Rough figures, taken from calculations and perturbed at random

Formula; System; Theory; Remark; Transition level for +2/+1 relative to the VBM [eV]
monoclinic HfO2; In_Hf substitutional defect and a single Mg atom replacing Hf side by side; approximate HSE06; "the host may rearrange around In_Hf–Mg_Hf(+2); the host may rearrange around In_Hf–Mg_Hf(+1)"; 0.16